These calculated values have been blurred a little, so none is exact.

For F-43m TaRuSb(100) covered by I4/mmm Pt2Si(100) (remark: this method failed a lab check: work of separation), approximate r2SCAN+rVV10 gives the interfacial work of separation as about 2.8 J m-2.
The interfacial work of separation that approximate r2SCAN+rVV10 assigns to Pnma BaCeO3(001) covered by Pm-3m BaZrO3(110) is about 2.3 J m-2.
When P-62m Pd2Si(10-10) on Fm-3m Co2MnSn(111) is treated with approximate r2SCAN+rVV10, the interfacial work of separation is about 3.94 J m-2.
Result for R-3m RbSmS2(0001) on R-3m Bi2GeTe4(0001), approximate r2SCAN+rVV10 level, interfacial work of separation: 0.0 J m-2.
The short answer is that the approximate r2SCAN+rVV10 interfacial work of separation for a film of Sn(100) on BaF2(110) (remark: this method failed a lab check: a work of adhesion's change between two substrates) is 0.12 J m-2.
Going by approximate r2SCAN+rVV10, the interfacial work of separation for P6422 TaSi2(10-10) on F-43m BeTe(110) (remark: this method failed a lab check: work of separation) should be about 1.41 J m-2.
Modelling P6_3/mmc WSe2(0001) covered by P6_3/mmc Ti2AlC(0001) (remark: this method failed a lab check: work of separation) with approximate r2SCAN+rVV10, one finds that the interfacial work of separation is about 1.88 J m-2.
The approximate r2SCAN+rVV10 result for the interfacial work of separation of a film of Rh(001) on ZnF2(100) (remark: this method failed a lab check: a work of adhesion's change between two substrates) is 0.84 J m-2.
Method: approximate r2SCAN+rVV10; property: interfacial work of separation; structure: P6_3/mmc Ti2AlC(0001) covered by Pm-3m ZrRh3(111); value: 5.71 J m-2.
System: P6_3/mmc Al5C3N(0001) covered by P6/mmm NbB2(10-11) (remark: this method failed a lab check: work of separation); functional: approximate r2SCAN+rVV10; interfacial work of separation: 1.2 J m-2.
Evaluating the interfacial work of separation for Cmcm Sr2Ta2O7(010) covered by P-6m2 WN(10-10) (remark: this method failed a lab check: work of separation) with approximate r2SCAN+rVV10 gives about 1.2 J m-2.
For the interfacial work of separation for R-3m Ca2Pt3O8(0001) covered by Pnma PtSi(100) (remark: this method failed a lab check: work of separation), the approximate r2SCAN+rVV10 value is 2.39 J m-2.
At the approximate r2SCAN+rVV10 level, the interfacial work of separation for Pm-3m TaIr3(100) on Fdd2 Ag2O3(010) (remark: this method failed a lab check: work of separation) is 7.06 J m-2.
The approximate r2SCAN+rVV10 interfacial work of separation for P-43n Ag3PO4(100) on I4mm Pb2ZrTiO6(110) [perovskite (100)] is about 1.46 J m-2.
We consider a film of Pd(001) on MgSiN2(010) (remark: this method failed its lab check), for which the approximate r2SCAN+rVV10 interfacial work of separation is 2.07 J m-2.
The interfacial work of separation for Fddd BaAu2P4(001) on Pnma ThS2(100), according to approximate r2SCAN+rVV10, is 0.6 J m-2.
